{"formula": "Cs2PtKr3", "sg": "Cmcm", "case": "Kr vacancy", "xc": "ML-r2SCAN with HSE06 band edges", "remark": "further charges may be stable", "transition level ε(0/−) measured from the VBM [eV]": 1.79}
{"formula": "Sr3RhZn(021) slab", "sg": "Pmmn, No. 59", "xc": "ML-r2SCAN", "work function [eV]": 2.55}
{"formula": "Fr5Pu2CoBr15", "sg": "Fm-3m, No. 225", "xc": "ML-r2SCAN+U+rVV10", "electron band mass [m_0]": 15.0}
{"formula": "Cu2CdSnSe3S", "sg": "Cm, No. 8", "case": "nickel-on-cadmium substitution (NiCd), growth conditions giving the lowest defect formation energy", "xc": "ML-r2SCAN with HSE06 band edges", "remark": "further charges may be stable", "ΔH_f (E_F = E_VBM + E_g/2) [eV]": 0.56}
{"formula": "SnGe2Br3F3", "sg": "C2/c, No. 15", "xc": "ML-r2SCAN+rVV10", "effective mass (holes) [m_0]": 1.69}
{"formula": "Y8Mg3Ni9B5", "sg": "P-3m1", "case": "(01-13) surface", "xc": "ML-r2SCAN", "work function [eV]": 3.32}
{"formula": "Na7NbP4", "sg": "Pmn21, No. 31", "xc": "ML-r2SCAN, without spin-orbit coupling, averaged at 300 K, over all directions", "direction-averaged hole mass [m_0]": 2.66}
{"formula": "LuHf2Pt3Sn2Bi", "sg": "P-4m2", "case": "(112) surface", "xc": "ML-r2SCAN", "ionization potential [eV]": 4.03}
{"formula": "BeNiSe2", "sg": "Pmm2, No. 25", "xc": "ML-r2SCAN", "modulus of elasticity in shear [GPa]": 29.3}
{"formula": "In3SnBi4Te7As", "sg": "R3, No. 146", "xc": "ML-r2SCAN+rVV10", "remark": "without LO-TO splitting", "highest Γ-point phonon frequency [cm^-1]": 145}
{"formula": "β-Al0.5In0.25Ga1.25O3/β-Al1.25In0.25Ga0.5O3 heterostructure, strained to β-Al1.25In0.5Ga0.25O3 (−201)", "xc": "an ML model of a dielectric-dependent hybrid + spin-orbit coupling", "remark": "this method failed a lab check", "E_c(second layer) - E_c(first layer) [eV]": 0.47}
{"formula": "BeNb on amorphous Al2O3", "xc": "ML-r2SCAN", "remark": "a learned potential made the glass; this method failed a lab check", "Φ_m,eff [eV]": 3.81}
{"formula": "Rb7Na7Al15CuTe30", "sg": "C2/c, No. 15", "xc": "ML-r2SCAN+rVV10", "r2SCAN-BTE orientationally averaged lattice thermal conductivity at 300 K in the isotopically pure limit [W/(m K)]": 0.304}
{"formula": "R-3m RbErO2(10-14)/P63/mmc boron nitride (0001) heterointerface", "xc": "ML-r2SCAN+rVV10 with HSE06 band edges", "remark": "4f levels left out", "E_v(film) - E_v(substrate) [eV]": 1.86}
{"formula": "RuSi", "sg": "P213, No. 198", "xc": "ML-r2SCAN, without spin-orbit coupling, over all directions", "electron band mass [m_0]": 2.05}
{"formula": "CuAu(101) on MgWO4(−111) (wolframite structure)", "xc": "ML-r2SCAN+rVV10 with HSE06 band edges", "n-type Schottky barrier [eV]": 0.93}
{"formula": "I41/amd tin(100) contact on Pnma Sr3GeO(010)", "xc": "ML-r2SCAN+rVV10 with HSE06 band edges", "remark": "this method failed a lab check", "n-type Schottky barrier [eV]": 0.74}
{"formula": "Ba6Li6Zn3Te4C6O20", "sg": "C2, No. 5", "case": "at T = 300 K", "xc": "ML-r2SCAN", "lattice thermal conductivity κ_pure of isotopically pure material [W/(m K)]": 0.99}
{"formula": "Sr6TeS5", "sg": "C2/m", "case": "Te vacancy", "xc": "ML-HSE06", "remark": "further charges may be stable", "transition level ε(+/0) measured from the VBM [eV]": 2.58}
{"formula": "tungsten carbide-type tantalum nitride (10−10)–barium(110) interface", "xc": "ML-r2SCAN+rVV10", "remark": "this method failed a lab check", "interfacial cleavage energy [J/m2]": 1.73}
{"formula": "AgBiPtTe3", "sg": "Pnma, No. 62", "xc": "ML-r2SCAN+rVV10", "formation energy per atom [eV/atom]": -0.23}
{"formula": "AgAlO2", "sg": "Pna21", "case": "Al on O's site", "xc": "ML-r2SCAN with HSE06 band edges", "remark": "further charges may be stable", "transition level ε(+/0) measured from the VBM [eV]": 1.90}
{"formula": "TiPtSn", "sg": "F-43m", "case": "interstitial H", "xc": "an ML model of the study of a defect (r2SCAN, against HSE06's band edges)", "remark": "further charges may be stable", "defect formation energy (DFE) with E_F at the center of the band gap, under defect-favoring growth conditions [eV]": 1.62}
{"formula": "R-3m bismuth(0001) with a Pm-3m YbPd(110) overlayer", "xc": "ML-r2SCAN+rVV10", "remark": "this method failed a lab check", "work of separation (WoS) [J/m2]": 1.25}